MgH3 (space group P-3c1) by ML-DFT-r2SCAN => electron mass (in the ab plane) 0.52 m_e
rhombohedral Tl$_{4}$B$_{6}$O$_{15}$ (space group R3) by ML-DFT-r2SCAN => electron mass (in the ab plane) 0.58 m_e
tetragonal Cs$_{2}$RbZrOF$_{5}$ (space group I4mm) by ML-DFT-r2SCAN => electron mass (in the ab plane) 0.61 m_e
tetragonal copper indium gallium telluride (Cu$_{2}$InGaTe$_{4}$) (space group I$\bar{4}$) by ML-r²SCAN+rVV10 => electron mass (in the ab plane) 0.090 m_e
KTlCdF4 (space group I4mm) by ML-DFT-r2SCAN => electron mass (in the ab plane) 0.67 m_e
Ba3TaAs3Br2 (space group P63cm) by ML-DFT-r2SCAN => electron mass (in the ab plane) 1.32 m_e
tetragonal silver mercury fluoride (Ag$_{2}$HgF$_{4}$) (space group I4$_{1}$/amd) by ML-DFT-r2SCAN => electron mass (in the ab plane) 0.47 m_e
CsPrSe2 (space group R-3m) by ML-r²SCAN+rVV10 => electron mass (in the ab plane) 0.46 m_e
Mn3PdO8 (space group R-3m) by ML-r²SCAN+U+rVV10 => electron mass (in the ab plane) 1.16 m_e
tetragonal Ag$_{2}$TlPS$_{4}$ (space group I$\bar{4}$2m) by ML-DFT-r2SCAN => electron mass (in the ab plane) 0.49 m_e
tetragonal magnesium germanium nitride (space group I$\bar{4}$2d) by ML-DFT-r2SCAN => electron mass (in the ab plane) 0.259 m_e
trigonal Ta$_{3}$Br$_{7}$Cl (space group P3m1) by ML-r²SCAN+rVV10 => electron mass (in the ab plane) 5.7 m_e
trigonal cesium calcium rhodium chloride (CsCaRhCl$_{6}$) (space group P312) by ML-r²SCAN+rVV10 => electron mass (in the ab plane) 9.9 m_e
rhombohedral cesium rhodium neptunium sulfide (Cs$_{3}$Rh$_{3}$NpS$_{8}$) (space group R$\bar{3}$m) by ML-DFT-r2SCAN => electron mass (in the ab plane) 0.68 m_e
rhombohedral gallium aluminum oxide (Ga$_{4}$Al$_{6}$O$_{15}$) (space group R3) by ML-DFT-r2SCAN => electron mass (in the ab plane) 0.38 m_e
tetragonal cobalt titanium tantalum oxide (CoTiTaO$_{6}$) (space group P4$_{2}$nm) by ML-r²SCAN+U => electron mass (in the ab plane) 1.51 m_e
tetragonal LiH$_{4}$F$_{5}$ (space group I4$_{1}$/a) by ML-DFT-r2SCAN => electron mass (in the ab plane) 0.68 m_e
chalcopyrite BeSnP$_{2}$ by ML-DFT-r2SCAN => electron mass (in the ab plane) 0.34 m_e
tetragonal rubidium potassium cerium oxide (Rb$_{2}$KCeO$_{4}$) (space group I$\bar{4}$) by ML-DFT-r2SCAN => electron mass (in the ab plane) 22.2 m_e
hexagonal Ca$_{2}$TeP$_{2}$ (space group P6$_{3}$/mmc) by ML-DFT-r2SCAN => electron mass (in the ab plane) 0.52 m_e
trigonal scandium aluminum vanadium oxide (ScAlV$_{2}$O$_{8}$) (space group P$\bar{3}$m1) by ML-DFT-r2SCAN => electron mass (in the ab plane) 2.60 m_e
AsTeBr (space group P3m1) by ML-r²SCAN+rVV10 => electron mass (in the ab plane) 0.174 m_e
BaMnFeO6 (space group P312) by ML-r²SCAN+U => electron mass (in the ab plane) 3.6 m_e
hexagonal Ca$_{4}$OCl$_{6}$ (space group P6$_{3}$mc) by ML-r²SCAN+rVV10 => electron mass (in the ab plane) 2.59 m_e